a-Ge34S8Te58; ML-r2SCAN (remark: a learned potential made the glass); static relative permittivity: 25
a-Ta0.46La0.34Ti0.12Nb0.08O2.1; ML-r2SCAN (remark: a learned potential made the glass); static relative permittivity: 21